crystal  space group  case  functional  remark  result
chalcopyrite BeGeN2  -  Te_N  an ML model of the study of a defect (r2SCAN, against HSE06's band edges, with one trapped carrier's self-interaction removed)  further charges may be stable  ΔE_f of the defect at midgap under optimal growth conditions for its formation 5.6 eV
GeS2  P4_2/nmc, tetragonal  Yb_Ge, at the defect's most favorable μ limit  ML-r2SCAN+rVV10 with HSE06 band edges  further charges may be stable  formation energy with the Fermi level at midgap 2.0 eV
Zn5SeS4  I-4m2  Mn on Zn's site, in the growth that favours it most  ML-r2SCAN with HSE06 band edges  further charges may be stable  formation energy with the Fermi level at midgap 0.0 eV
Mn3Cu4GeO8  C2/c, monoclinic  O_i, at the defect's most favorable μ limit  ML-r2SCAN with HSE06 band edges  further charges may be stable  formation energy with the Fermi level at midgap 1.1 eV
AlGeAsO6  P4_2nm, tetragonal  Al_i, at the defect's most favorable μ limit  ML-r2SCAN with HSE06 band edges  further charges may be stable  formation energy with the Fermi level at midgap 4.0 eV
MgAl2SiN4  I-42m, tetragonal  C_i  an ML model of the study of a defect (r2SCAN, against HSE06's band edges)  further charges may be stable  ΔE_f of the defect at midgap under optimal growth conditions for its formation 5.4 eV
platinum arsenide (PtAs2)  Pa-3, cubic  Mo_As, at the defect's most favorable μ limit  ML-r2SCAN with HSE06 band edges  further charges may be stable  formation energy with the Fermi level at midgap 2.7 eV
Cd4Te3O  Pmn2_1, orthorhombic  V_O, at the defect's most favorable μ limit  ML-r2SCAN+rVV10 with HSE06 band edges  further charges may be stable  formation energy with the Fermi level at midgap 0.3 eV
SiC  P3m1, trigonal  Li_i, at the defect's most favorable μ limit  ML-r2SCAN with HSE06 band edges  further charges may be stable  formation energy with the Fermi level at midgap 1.2 eV
BeCdSi2P4  I-4, tetragonal  H_i, at the defect's most favorable μ limit  ML-r2SCAN with HSE06 band edges  further charges may be stable  formation energy with the Fermi level at midgap 1.6 eV
wurtzite-stannite Cu2ZnSnS4  -  H_S, at the defect's most favorable μ limit  ML-r2SCAN with HSE06 band edges  further charges may be stable  formation energy with the Fermi level at midgap 1.6 eV
ordered ZnTe0.75S0.25  R3m, rhombohedral  Al_Zn, at the defect's most favorable μ limit  ML-r2SCAN with HSE06 band edges  further charges may be stable  formation energy with the Fermi level at midgap 0.3 eV
osmium sulfide (OsS2)  Pnnm, orthorhombic  H_i  an ML model of the study of a defect (r2SCAN, against HSE06's band edges)  further charges may be stable  ΔE_f of the defect at midgap under optimal growth conditions for its formation 1.8 eV
Ca3GeO  Pnma  interstitial H, in the growth that favours it most  ML-r2SCAN with HSE06 band edges  further charges may be stable  formation energy with the Fermi level at midgap 1.1 eV
Gd6AsS4NO2  C2/m  O on S's site, in the growth that favours it most  ML-r2SCAN with HSE06 band edges  further charges may be stable  formation energy with the Fermi level at midgap 0.8 eV
barium aluminum hafnium oxide (BaAl2HfO6)  P-1, triclinic  H_i, at the defect's most favorable μ limit  ML-r2SCAN with HSE06 band edges  further charges may be stable  formation energy with the Fermi level at midgap 1.0 eV
Sr4Bi2O  I4mm  Pb on Bi's site  an ML model of the study of a defect (r2SCAN+rVV10, against HSE06's band edges, with one trapped carrier's self-interaction removed)  further charges may be stable  ΔE_f of the defect at midgap under optimal growth conditions for its formation 0.3 eV
N2O  Pnma, orthorhombic  C_N  an ML model of the study of a defect (r2SCAN+rVV10, against HSE06's band edges)  further charges may be stable  ΔE_f of the defect at midgap under optimal growth conditions for its formation 3.7 eV
neodymium thulium aluminum oxide (Nd7TmAl8O24)  Ibam, orthorhombic  Nd_i, at the defect's most favorable μ limit  ML-r2SCAN with HSE06 band edges  further charges may be stable  formation energy with the Fermi level at midgap 5.6 eV
ordered Ba0.25Ca0.75F2  Pm-3m, cubic  V_Ba, at the defect's most favorable μ limit  ML-r2SCAN with HSE06 band edges  further charges may be stable  formation energy with the Fermi level at midgap -1.5 eV
La2NHCl2  Ibam  S on Cl's site  an ML model of the study of a defect (r2SCAN, against HSE06's band edges)  further charges may be stable  ΔE_f of the defect at midgap under optimal growth conditions for its formation 1.1 eV
LiPt2PS2  I-4m2  interstitial Na, in the growth that favours it most  ML-r2SCAN with HSE06 band edges  further charges may be stable  formation energy with the Fermi level at midgap 1.8 eV
calcium cadmium selenide (Ca3CdSe4)  I4/mmm, tetragonal  H_i, at the defect's most favorable μ limit  ML-r2SCAN+rVV10 with HSE06 band edges  further charges may be stable  formation energy with the Fermi level at midgap 1.7 eV
copper tantalum telluride (Cu3TaTe4)  P-43m, cubic  V_Te, at the defect's most favorable μ limit  ML-r2SCAN+rVV10 with HSE06 band edges  further charges may be stable  formation energy with the Fermi level at midgap 3.3 eV